Estimates from a network trained on simulations for possibly hypothetical materials (not first-principles results).

With ML-r2SCAN, we obtain for Rb4LiScV2O10 (space group C2, monoclinic) a hole mass of 7.8 m_e.